# ML estimates (not calculations)

We ran ML-HSE06 + SOC on a Cd0.8125Zn0.1875S0.8125Te0.1875/In0.125Al0.875Sb heterostructure grown on GaSb(001) (remark: this method failed a lab check) and found that its electron barrier from Cd0.8125Zn0.1875S0.8125Te0.1875 into In0.125Al0.875Sb is 1.07 eV.
When an InAs/ZnS0.25Te0.75 heterostructure grown on InP(110) is calculated with ML-HSE06 + SOC (remark: this method failed a lab check), the electron barrier from InAs into ZnS0.25Te0.75 is 1.06 eV.
When an In0.1875Ga0.8125Sb/InP0.5Sb0.5 heterostructure grown on GaSb(001) is calculated with ML-HSE06 + SOC (remark: this method failed a lab check), the electron barrier from In0.1875Ga0.8125Sb into InP0.5Sb0.5 is -0.30 eV.
When a Hg0.5Zn0.5S/Cd0.25Mg0.75S heterostructure grown on Al0.25Ga0.75P(001) is calculated with ML-HSE06 + SOC (remark: this method failed a lab check), the electron barrier from Hg0.5Zn0.5S into Cd0.25Mg0.75S is 1.09 eV.
When an In0.125Al0.5625Ga0.3125Sb/InP0.1875Sb0.8125 heterostructure grown on In0.75Ga0.25As(110) is calculated with ML-HSE06 + SOC (remark: this method failed a lab check), the electron barrier from In0.125Al0.5625Ga0.3125Sb into InP0.1875Sb0.8125 is -0.56 eV.
We ran ML-HSE06 + SOC on a Ge/Si0.78125Ge0.21875 heterostructure grown on Ge(001) (remark: this method failed a lab check) and found that its electron barrier from Ge into Si0.78125Ge0.21875 is -0.61 eV.
When an In0.75Ga0.25As/Cd0.75Mg0.25S heterostructure grown on InP(001) is calculated with ML-HSE06 + SOC (remark: this method failed a lab check), the electron barrier from In0.75Ga0.25As into Cd0.75Mg0.25S is 0.46 eV.
When In0.5Ga0.5P/In0.875Al0.125As on GaAs0.5625Sb0.4375(110) is calculated with ML-HSE06 + SOC (remark: this method failed a lab check), the electron barrier from In0.5Ga0.5P into In0.875Al0.125As is -0.24 eV.